README: all listed values are machine-learned estimates of what the stated method would give and should not be cited as calculations or measurements. Some random noise has been added.

Using surrogate HSE06, we find that the pair stabilization energy (energy saved by combining two neutral defects into a neutral complex) for the nearest-neighbour configuration of W on the Si sublattice and Zr at an interstitial site in SiGe, ordered as zinc blende (the real alloy is random) is 2.23 eV.
The sequential binding energy (energy with which the preformed neutral cluster holds one further neutral interstitial) for a complex of one vacancy and three P on adjoining lattice sites in Ge with a single Zr interstitial attached, according to surrogate HSE06, is 3.45 eV.
We report the surrogate HSE06 neutral binding energy (referenced to the two isolated neutral defects, positive if pairing is favoured) for one Pt atom in place of a host Ge atom with substitutional Ga on the Si site as its nearest neighbour in SiGe (F-43m) as about 0.1 eV.
The surrogate HSE06 value of the interstitial detachment energy (cost of moving the added interstitial far from the cluster, all species neutral) for the complex formed when one C atom in an interstitial position joins the dopant-decorated vacancy In3V in germanium is about 4.1 eV.
